Throughout this document, values are a machine-learned model's estimates of what the named functional would produce, not calculations or measurements. Some random noise has been added.

Going by estimated HSE06, the binding energy (drop in energy from two distant neutral defects to one neutral pair) for Si with the Mg_Si substitutional defect sitting right next to the N_Si substitutional defect should be 2.62 eV.
The predicted binding energy (energy released when two neutral defects form a neutral pair) for a vacancy on the W sublattice adjacent to the C interstitial in WS2 (P63/mmc), using estimated HSE06, is 1.87 eV.
The estimated HSE06 data give the defect-pair binding energy (all species neutral, positive for attraction) for one Au atom in place of a host Si atom as a nearest neighbour of Cu on the Ge sublattice in SiGe (F-43m) as 0.73 eV.
The predicted neutral binding energy (referenced to the two isolated neutral defects, positive if pairing is favoured) for a pair of adjacent defects in SiGe comprising a single Br atom replacing Ge and substitutional Cu on the Ge site, using estimated HSE06, is about 1.8 eV.
Q: What is the estimated HSE06 neutral complex binding energy for a single Co interstitial directly beside one Ta atom in place of a host Ge atom in germanium? A: 1.7 eV.
In this work, the trapping energy (energy released when the neutral cluster binds one more neutral interstitial) for the B_i defect trapped by the vacancy-dopant cluster In3V in silicon at the estimated HSE06 level is 3.56 eV.
For a system consisting of B on a host lattice site at the interface of Si(001) with an overlayer of amorphous ErLaO3 (remark: an idealized interface; a learned potential made the glass), the estimated r2SCAN interface segregation energy (referenced to the dopant inside the semiconductor, negative if the best interface site attracts it) is -0.34 eV.
The estimated HSE06 number for the defect-defect binding energy of a complex of Te occupying one O site and an extra H atom between lattice sites at nearest-neighbour separation in SiO2 (remark: all defects neutral) is 0.1 eV.
